| compound | symmetry | theory | L* (CIELAB colour) |
|---|---|---|---|
| Ba2AgAl2 | No. 15 | ML-r2SCAN | 76 |